amorphous Zr52Nb48 oxide
functional: ML-r²SCAN+rVV10
remark: a learned potential made the glass
formation energy: -3.25 eV atom⁻¹

non-crystalline silicon tantalum lanthanum oxynitride (Si0.52Ta0.35La0.13O1.535N0.384)
functional: an ML model of a learned potential
density: 4.96 g/cm3

In0.375Al0.625As0.75P0.25–AlAsP (P content 68.75%) heterointerface on a (001) GaAs substrate
functional: ML-HSE06 with spin–orbit coupling
remark: this method failed a lab check
valence-band offset (In0.375Al0.625As0.75P0.25 minus AlAs0.3125P0.6875): 0.45 eV

Y2Be2O5 (C2/c)
functional: ML-r2SCAN
ε_elec from r2SCAN: 3.80